Surrogate-model predictions

With ML-r2SCAN+rVV10, we obtain for Li(110) on MoSi2(101) (molybdenum disilicide structure) (remark: this method has passed no lab check, and failed one on pairs that react) a work of separation of 2.31 J/m².
Calculations on Nb₃Ge(100) on AgBr(100) with ML-r2SCAN+rVV10 (remark: this method failed a lab check: work of separation) yield a work of separation of 1.94 J/m².
With ML-r2SCAN+rVV10, we obtain for Pm-3m NbRh3(111) on P3121 GeO2(10-10) (remark: this method failed a lab check: work of separation) a work of separation of 3.36 J/m².
Calculations on R-3m HgIn(01-12) on P63/mmc MoTe2(0001) with ML-r2SCAN+rVV10 (remark: this method failed a lab check: work of separation) yield a work of separation of 0.5 J/m².
Calculations on ZrS(001) on Si₂N₂O(110) with ML-r2SCAN+rVV10 (remark: this method failed a lab check: work of separation) yield a work of separation of 1.49 J/m².
Calculations on K₂S(111) on MnPS₃(001) with ML-r2SCAN+rVV10 yield a work of separation of 0.23 J/m².
With ML-r2SCAN+rVV10, we obtain for W₂B(211) on HgPo(110) a work of separation of 2.33 J/m².
Calculations on Pd₃Sn(100) on YP(100) with ML-r2SCAN+rVV10 yield a work of separation of 2.78 J/m².
With ML-r2SCAN+rVV10, we obtain for RuB₂(110) on PdTe₂(0001) a work of separation of 1.45 J/m².
With ML-r2SCAN+rVV10, we obtain for PdCoO₂(0001) on BaAg₂(011) a work of separation of 3.04 J/m².
Calculations on Nb₃Pt(100) on Ti₅Si₃(101̄0) with ML-r2SCAN+rVV10 yield a work of separation of 4.48 J/m².
With ML-r2SCAN+rVV10, we obtain for VTc(110) on BaTiF₆(112̄0) (remark: this method failed a lab check: work of separation) a work of separation of 0.66 J/m².
With ML-r2SCAN+rVV10, we obtain for BaS(100) on AgTaF₆(001) a work of separation of 0.9 J/m².
Calculations on BaAgSb(101̄0) on RbAu(110) with ML-r2SCAN+rVV10 yield a work of separation of 0.6 J/m².
Calculations on HfSiO₄(100) on trigonal Pr₂O₃(0001) with ML-r2SCAN+rVV10 yield a work of separation of 1.74 J/m².
With ML-r2SCAN+rVV10, we obtain for ThN(100) on BaNb₄O₆(100) a work of separation of 2.41 J/m².
Calculations on Fm-3m YSb(100) on Fm-3m Rb2Te(111) with ML-r2SCAN+rVV10 (remark: this method failed a lab check: work of separation) yield a work of separation of 0.21 J/m².
Calculations on TiAl-terminated Ti₃AlC(001) (antiperovskite structure) with a V(110) overlayer with ML-r2SCAN+rVV10 (remark: this method has passed no lab check, and failed one on pairs that react) yield a work of separation of 3.87 J/m².
With ML-r2SCAN+rVV10, we obtain for PdHg(110) on Ba₃As₂O₈(0001) (remark: this method failed a lab check: work of separation) a work of separation of 0.4 J/m².
With ML-r2SCAN+rVV10, we obtain for I4/mmm ZrH2(112) on P-43m Cu3TaTe4(110) (remark: this method failed a lab check: work of separation) a work of separation of 1.17 J/m².
Calculations on Pd₄S(110) on Ti(101̄0) with ML-r2SCAN+rVV10 yield a work of separation of 5.47 J/m².
Calculations on TiRe(110) on 1T'-MoTe₂(001) with ML-r2SCAN+rVV10 yield a work of separation of 2.18 J/m².
With ML-r2SCAN+rVV10, we obtain for AuI(001) on Bi₂MgO₆(100) a work of separation of 0.31 J/m².
Calculations on PtSe₂(0001) on LaSeF(0001) with ML-r2SCAN+rVV10 (remark: this method failed a lab check: work of separation) yield a work of separation of 0.23 J/m².